SnTc2O6 (Pbcn), (211) surface
functional: ML-DFT-r2SCAN
ionisation energy: 5.72 eV